These calculated values have been blurred a little, so none is exact.

Method: approximate HSE06 hybrid DFT; property: interfacial segregation energy relative to bulk GaAs; structure: Cd in place of Al or Ga at the interface of AlAs on GaAs(001) (1.56×10¹⁴ per cm²); value: 0.04 eV.
The approximate r2SCAN meta-GGA value of the dopant segregation energy (interface minus Ge bulk) for P substituting for Ge or Si at the Ge/Si(110) heterointerface (sheet concentration of 1.59×10¹⁴ atoms/cm²) is -0.15 eV.
Result for P substituting for Ge or Si at the interface of Ge grown on Si₀.₂₅Ge₀.₇₅(001) (sheet concentration of 1.59×10¹⁴ atoms/cm²) (remark: the alloy is an ordered stand-in), approximate r2SCAN meta-GGA level, energy for Ge-site substitution in the second Si₀.₂₅Ge₀.₇₅ atomic layer with respect to the main interfacial site: 0.03 eV.
Approximate HSE06 hybrid DFT predicts the metastable E_CBM - E(1+/0) for strontium incorporated on the zirconium sublattice next to an interstitial hydrogen atom in monoclinic ZrO₂ (P2₁/c) (remark: the host may rearrange around Sr_Zr–H_i(+1)) to be 4.3 eV.
System: carbon incorporated on the aluminum sublattice next to lanthanum incorporated on the aluminum sublattice in α-Al₂O₃; functional: approximate PBE0; E_bind (C_{Al}¹⁺ + La_{Al}⁰ ⇌ (C_{Al}–La_{Al})¹⁺, positive = bound): about 1.0 eV.
The approximate HSE06 hybrid DFT prediction for the E(2+/1+) - E_VBM of substitutional germanium next to substitutional sulfur in Si is about 0.11 eV.
Method: approximate dielectric-dependent hybrid+SOC; property: valence band lineup (SrZrO₃ measured from La₀.₅Bi₀.₅InO₃); structure: SrZrO₃/La₀.₅Bi₀.₅InO₃, pseudomorphic on KTaO₃(001); value: about -1.43 eV.
With exchange and correlation described by approximate HSE06 hybrid DFT, the E(1+/0) - E_VBM for a lanthanum–oxygen divacancy in rhombohedral perovskite LaAlO₃ is 0.32 eV.
Approximate r2SCAN+rVV10 with HSE06 band edges | C2/m Pt3Si(10-1) on P31c Si3N4(10-10) (remark: this method failed a lab check: a barrier's change between two metals on one substrate) | hole Schottky barrier | about 2.09 eV
Entry for the chromium–vacancy pair moving on the iridium sublattice in Ir: approximate r2SCAN meta-GGA highest transition state energy for dopant hopping = about 1.63 eV.
The approximate r2SCAN meta-GGA energy at the Al site in bulk In₀.₅Al₀.₅P relative to the main interface site for Be substituting for Al, Ga or In at the In₀.₅Al₀.₅P/In₀.₅Ga₀.₅P(001) interface (sheet concentration of 1.55×10¹⁴ atoms/cm²) is about 0.2 eV.
The valence band lineup (MoS₂ measured from YScO₃) obtained with approximate r2SCAN+rVV10 with HSE06 band edges for hexagonal MoS₂(0001) on an YScO₃(110) substrate is about 0.39 eV.
With the approximate r2SCAN with HSE06 band edges functional, the electron Schottky barrier for Si(100) covered by LuSi, with La segregation (remark: this method failed its lab check) works out to about 0.29 eV.
